Estimated by a model fitted to DFT

compound & space group & system & theory & result \\
\hline
Ga2O3 & C2/m & interstitial N diffusion, β-phase, charge -3 & ML-estimated r2SCAN & rate-limiting migration barrier 1.52 eV \\
SiGe, ordered as zinc blende (the real alloy is random) & - & mobile interstitial Lu in charge state +3 & ML-predicted r2SCAN & kinetic barrier to long-range diffusion 1.66 eV \\
ZnS & - & F in interstitial configuration in the +1 charge state, zinc-blende & ML-HSE06 & migration barrier 1.8 eV \\
BAs & - & Na on the B site paired with a B vacancy in the +1 charge state, zinc-blende & ML-estimated r2SCAN & kinetic barrier to long-range diffusion 3.61 eV \\
Y2O3 & - & Se on interstitial sites in charge state -2, bixbyite & ML-estimated r2SCAN & hopping barrier for long-range diffusion 1.59 eV \\
MgO & Fm-3m & -2 state of interstitial Ge atoms, rock-salt & estimated r2SCAN & long-range migration barrier 1.18 eV \\
SnO2 & P42/mnm & interstitial platinum diffusion, rutile, charge +4 & estimated r2SCAN & migration barrier 1.66 eV \\
anatase TiO2 & - & Cl substituting O and migrating via a O vacancy with charge +1 & ML-estimated HSE06 & hopping barrier for long-range diffusion 2.84 eV \\
ZrSiO4 & - & 0 state of Pd atom at an interstitial site, zircon-type & ML-HSE06 & rate-limiting migration barrier 0.09 eV \\
Si2N2O & Cmc21 & 0 state of Cr interstitial, orthorhombic & ML-r2SCAN & rate-limiting migration barrier 0.51 eV \\
AlAs & F-43m & P(i)(+3), zinc-blende & ML-predicted r2SCAN & migration barrier 1.24 eV \\
ZrO2 & - & +3 state of Mo atom at an interstitial site, tetragonal & ML-predicted r2SCAN & migration barrier 2.44 eV \\
SiC & P63mc & O migration by the interstitial mechanism, 4H, charge +2 & ML-estimated HSE06 & activation energy for migration 3.09 eV \\
TiSi2 & Fddd & Ti-site Mg with an adjacent Ti vacancy, C54 & ML-estimated r2SCAN & migration enthalpy 3.77 eV \\
Si3N4 & - & Zr_i carrying total charge +4, β-phase & ML-predicted r2SCAN & migration enthalpy 0.76 eV \\
Al2O3 & - & diffusing S interstitials in the 0 charge state, corundum & ML-predicted r2SCAN & kinetic barrier to long-range diffusion 1.47 eV \\